Machine-learning estimates (not calculations).

ML-r²SCAN gives tetragonal MoVC (I4cm, #108) a predicted bandgap of 0.00 eV.